NbI₂Pb₂ (#71) was studied in ML-r2SCAN+rVV10, where its direction-averaged phonon thermal conductivity of the isotopically pure crystal at 300 K from the Boltzmann transport equation with r2SCAN equals 1.31 W/mK. Within ML-DFT-r2SCAN, MgSc₂S₄ (#10) is found to have a direction-averaged phonon thermal conductivity of the isotopically pure crystal at 300 K from the Boltzmann transport equation with r2SCAN of 5.8 W/mK. Within ML-r2SCAN+U, TlMnF4·H2O (C2/c) (at 300 K) is found to have a monoisotopic lattice thermal conductivity of 0.89 W/mK. Within ML-r2SCAN+rVV10, ZrIn₂Pt₂S₆O (#12) (evaluated at temperature T = 300 K) is found to have a monoisotopic lattice thermal conductivity of 3.6 W/mK. In₂TeS₂ (#12) (evaluated at temperature T = 300 K) was studied in ML-r2SCAN+rVV10, where its monoisotopic lattice thermal conductivity equals 1.51 W/mK. CaBiTaO₅ (#62) (evaluated at temperature T = 300 K) was studied in ML-DFT-r2SCAN, where its monoisotopic lattice thermal conductivity equals 2.16 W/mK. Sr₂Ca₃Te₂S₃ (#121) (temperature: 300) was studied in ML-DFT-r2SCAN, where its direction-averaged phonon thermal conductivity of the isotopically pure crystal at 300 K from the Boltzmann transport equation with r2SCAN equals 2.80 W/mK. Within ML-r2SCAN+rVV10, Li₂ZnGeTe₄ (#121) is found to have a direction-averaged phonon thermal conductivity of the isotopically pure crystal at 300 K from the Boltzmann transport equation with r2SCAN of 5.5 W/mK. Na₄B₃AsO₈ (#15) (evaluated at temperature T = 300 K) was studied in ML-DFT-r2SCAN, where its monoisotopic lattice thermal conductivity equals 1.27 W/mK. Within ML-r2SCAN+U, TiMnInF₁₁ (#71) (evaluated at temperature T = 300 K) is found to have a monoisotopic lattice thermal conductivity of 1.85 W/mK. Ba₂Cu₂PaS₅ (#12) (temperature: 300) was studied in ML-r2SCAN+rVV10, where its direction-averaged phonon thermal conductivity of the isotopically pure crystal at 300 K from the Boltzmann transport equation with r2SCAN equals 2.46 W/mK. Within ML-DFT-r2SCAN, LuGaO₃ (#185) (temperature: 300) is found to have a direction-averaged phonon thermal conductivity of the isotopically pure crystal at 300 K from the Boltzmann transport equation with r2SCAN of 14.9 W/mK.